At the ML-HSE06+D3 level, SrZn3S4 [I4/mcm] shows a formation energy of -1.2 eV per atom.
At the ML-r2SCAN+rVV10 with HSE06 band edges level, ML BiOCl/Ni(100) (remark: this method failed a lab check) shows an electron barrier of -0.3 eV.
According to ML-r2SCAN with HSE06 band edges, Sn at the Sb position in double perovskite Sr2YSbO6 (remark: further charges may be stable) has a transition level above valence band (0/-1) of 1.2 eV.
According to ML-r2SCAN with HSE06 band edges, Ti3Ga on SiGe(110) (remark: this method failed a lab check) has an electron barrier of 0.5 eV.
According to ML-r2SCAN on a learned potential's paths, migration of the Al vacancy in ordered Ga0.25Al0.75 [Pm-3m] (path: the easiest) has a migration barrier of 0.7 eV.
At the ML model of a learned potential level, melt-quenched amorphous Sr0.67Si0.33O1.33 shows a density of 4.0 g/cm³.
At the ML-r2SCAN+rVV10 level, ML SnSe/Y(10-10) shows a unrelaxed work of separation of 4.1 J/m².
According to ML-r2SCAN+U, VSO4·H2O [C2/c] (remark: without LO-TO splitting) has a highest zone-center phonon frequency of 3472 cm⁻¹.
According to ML-HSE06, Rb3Ta3Ge2Ru2O17 [R-3m] has an electronic permittivity of 4.4.
According to ML-r2SCAN+U, Mn2ScTlO6 [P1] has a hole mass of 1.5 m_e.
According to ML-r2SCAN, a neutral Ni vacancy in NiScSn [I4/mmm] (Ni-rich) has a formation energy of 0.9 eV.
At the ML-r2SCAN level, GaHf4S8 [P-62m] shows a formation energy of -1.6 eV per atom.
According to an ML model of a dielectric-dependent hybrid + SOC, the interface of La0.5Bi0.5Ga0.5Sc0.5O3 with CaSnO3, (001) orientation, at the in-plane lattice constant of LaAlO3 (remark: this method failed a lab check) has a hole barrier from the first layer into the second of 1.7 eV.
At the ML-HSE06 level, ilesite (MnSO4·4H2O) shows an estimated band gap of 5.6 eV.
At the ML-r2SCAN+rVV10 level, ML WSi2N4/Pb(100) shows a unrelaxed work of separation of 0.3 J/m².
At the ML model of a dielectric-dependent hybrid + SOC level, the interface of Na0.5Ag0.5TaO3 with AgNbO3, (001) orientation, at the in-plane lattice constant of AgTaO3 (remark: this method failed a lab check) shows a hole barrier from the first layer into the second of -0.4 eV.
According to ML-r2SCAN on a learned potential's paths, migration of the O vacancy in La6Au2CO [P21/c] (path: the easiest) has a migration barrier of 2.3 eV.
At the ML-r2SCAN+rVV10 level, ordered Cd0.25Zn0.75Se [P63mc] shows an estimated band gap of 1.6 eV.
According to ML-RPBE, the (110) surface of lanthanum ditelluride [P42/mnm] has an adsorption energy of H by RPBE of 0.4 eV.
At the ML-r2SCAN level, Li2ScBiS4 [R-3m] shows an electronic permittivity by r2SCAN of 7.5.
At the ML-RPBE level, the (011) surface of BePdF6 [Pnma] shows an adsorption energy of COOH by RPBE of -0.2 eV.
At the ML model of a dielectric-dependent hybrid + SOC level, the interface of Na0.5Ag0.5NbO3 with PbTiO3, (001) orientation, at the in-plane lattice constant of SrTiO3 (remark: this method failed a lab check) shows a hole barrier from the first layer into the second of -0.4 eV.
According to ML-r2SCAN+rVV10 with HSE06 band edges, ML InSe/Tl(10-10) (remark: this method failed a lab check) has an electron barrier of 0.1 eV.
At the ML-r2SCAN level, TaRuAs [P-62m] shows a plasma frequency of 2.8 eV.